glassy Si–Mg–B–O–N (20.5 at.% Si, 9.3 at.% Mg, 8.9 at.% B, 57.1 at.% O and 4.3 at.% N) | ML-r2SCAN (remark: a learned potential made the glass) | static dielectric constant 5.41
glassy GeSbTe (atomic ratio Ge:Sb:Te = 43:31:26) | ML-r2SCAN (remark: a learned potential made the glass) | static dielectric constant 34.2
amorphous Sc73Hf18Zn9 oxide | ML-r2SCAN (remark: a learned potential made the glass) | static dielectric constant 20.1
glassy W–Al–O–N (23.9 at.% W, 5.3 at.% Al, 53.1 at.% O and 17.7 at.% N) | ML-r2SCAN (remark: a learned potential made the glass) | static dielectric constant 12.8
glassy Si18.8Bi17.4O63.8 | ML-r2SCAN (remark: a learned potential made the glass) | static dielectric constant 12.9
glassy In20.2Hf16.5O63.3 | ML-r2SCAN (remark: a learned potential made the glass) | static dielectric constant 17.7
glassy Al26.7Ta7.3Ti2.6O63.4 | ML-r2SCAN (remark: a learned potential made the glass) | static dielectric constant 11.5
glassy Sn29Zn3.8Al2.1O65 | ML-r2SCAN (remark: a learned potential made the glass) | static dielectric constant 14.4
glassy ZrTeSe (atomic ratio Zr:Te:Se = 6:6:88) | ML-r2SCAN (remark: a learned potential made the glass) | static dielectric constant 10.6
glassy Zn29.9Zr13.4O56.7 | ML-r2SCAN (remark: a learned potential made the glass) | static dielectric constant 17.2
Sr-Ti-O glass (cation ratio Sr:Ti = 54:46) | ML-r2SCAN (remark: a learned potential made the glass) | static dielectric constant 15.4
glassy GeSbTeS (atomic ratio Ge:Sb:Te:S = 52:15:20:13) | ML-r2SCAN (remark: a learned potential made the glass) | static dielectric constant 28.2
amorphous Zr67Si20Ta13 oxide | ML-r2SCAN (remark: a learned potential made the glass) | static dielectric constant 17.7
amorphous Ta42Hf41Mg17 oxide | ML-r2SCAN (remark: a learned potential made the glass) | static dielectric constant 17.9
glassy Bi–P–Hf–O–N (23.6 at.% Bi, 8.9 at.% P, 4.4 at.% Hf, 56.1 at.% O and 6.9 at.% N) | ML-r2SCAN (remark: a learned potential made the glass) | static dielectric constant 21.8
glassy La19.8Zr8.8Si8.1O63.4 | ML-r2SCAN (remark: a learned potential made the glass) | static dielectric constant 20.1